amorphous 75.4Nb2O5·24.6TiO2 | ML-DFT-r2SCAN (remark: a learned potential made the glass) | total dielectric constant (electronic + ionic): 25.3
amorphous Bi60Zr33La7 oxide | ML-DFT-r2SCAN (remark: a learned potential made the glass) | total dielectric constant (electronic + ionic): 25.0